Ge/Hg0.1875Zn0.5Mg0.3125S on GaAs(001) was studied in ML-HSE06+SOC (remark: this method failed a lab check), where its valence band offset ΔE_v (positive if lower in Hg₀.₁₈₇₅Zn₀.₅Mg₀.₃₁₂₅S) equals 2.03 eV. Within ML-r²SCAN, HfGe2 on AlGaSb2(110) is found to have an interfacial energy per unit area (γ_int) of 0.79 J/m2. Zn-doped Ni at 900 K was studied in ML-r²SCAN, where its Gibbs energy of GB segregation equals -0.17 eV. Within ML-r2SCAN+rVV10, amorphous Zr₀.₅₁Hf₀.₄₉O₀.₈N₀.₈ (remark: a learned potential made the glass) is found to have an elastic modulus of 157 GPa. Within ML-r²SCAN, lanthanum(III) fluoride [No. 191] is found to have a static dielectric constant κ of 14.5. Within ML-r2SCAN with HSE06 band edges, TiOs on AlN(000-1) (remark: this method failed a lab check) is found to have a Schottky barrier to the conduction band of 2.68 eV. S in Ta at 750 K was studied in ML-r²SCAN, where its Gibbs energy of GB segregation equals -2.31 eV. Within ML-HSE, K₃O₈SnTl₃ [No. 166] is found to have an ε_inf of 3.84. The (010) surface of YNiGa4 [Cmcm] was studied in ML-r²SCAN, where its WF equals 4.35 eV. The (110) surface of InPd₂Sc [No. 225] was studied in ML-r²SCAN, where its WF equals 4.06 eV. Within ML-r²SCAN, Ni₂Sn₂TaTi [No. 6] is found to have a ΔE_f of -0.40 eV per atom. Within ML-GGA-PBEsol, the (101̄) surface of CuSn₃Sr₃ [No. 12] is found to have a WF of 2.87 eV. Within ML-r²SCAN, the (112) surface of Mn2Ga3Co2Ir6 [Cmcm] is found to have a γ_surf of 2.18 J/m2. a Ti₂Ga₃/AlGaSb₂(001) stack was studied in ML-r2SCAN with HSE06 band edges (remark: this method failed a lab check), where its Schottky barrier to the conduction band equals 0.50 eV. B₂Fe₂Th [No. 180] was studied in ML-r²SCAN, where its plasma energy ħω_p equals 2.09 eV. Ba₂HLuO₅Zr [No. 26] was studied in ML-r²SCAN (remark: without LO-TO splitting), where its maximum zone-center phonon frequency (no LO-TO splitting) equals 1313 1/cm.